Estimates from a network trained on simulations for known or invented materials (not simulated directly)

Crystal, System, Theory, Remark, Result
"Fm3̄m Cu(111)/F4̄3m InAs(110), coincidence cell 2", -, ML-r2SCAN+rVV10, this method failed a lab check, interface separation energy 1.55 J m⁻²
fcc palladium, isolated Y solute atom, ML-DFT (r2SCAN), -, solution energy E_sol (elemental solute reference) -3.40 eV